Machine-learning estimates for possibly hypothetical materials:

compound, space group, system, functional, result
MgSiTeO6, P-31c, -, ML-HSE06, estimated band gap 5.35 eV
Ba11Y6O3, I4/mcm, "Ba and Y on each other's sites, charge: 0", ML-r²SCAN, energy to exchange two nearby atoms 0.39 eV
ZrFeSi, P-62m, (10-11) surface, ML-r²SCAN, surface energy 2.32 J/m2
LiCoSiO₄, "I4̄, tetragonal", -, ML-r²SCAN, electronic permittivity 3.64